Machine-learning estimates, not calculations

[estimated r2SCAN+rVV10] MgAu(110) (Pm-3m) on top of Sr2Nb2O7(010) (Cmc21) (remark: this method failed a lab check: work of separation): work of separation (WoS) = 0.81 J m⁻²